{"formula": "Na(110)/BaWO4(101) interface", "xc": "ML-r2SCAN+rVV10", "remark": "this method failed a lab check", "ideal work of separation (W_sep) [J/m2]": 0.39}
{"formula": "Ba(110)/KCl(001) interface", "xc": "ML-r2SCAN+rVV10", "remark": "this method failed a lab check", "ideal work of separation (W_sep) [J/m2]": 0.21}
{"formula": "Na(110) on LiGaO2(100) (β-NaFeO2 structure)", "xc": "ML-r2SCAN+rVV10", "remark": "this method failed a lab check", "ideal work of separation (W_sep) [J/m2]": 1.29}
{"formula": "Cu(001)/V2C(111) interface", "xc": "ML-r2SCAN+rVV10", "remark": "this method failed a lab check", "ideal work of separation (W_sep) [J/m2]": 3.27}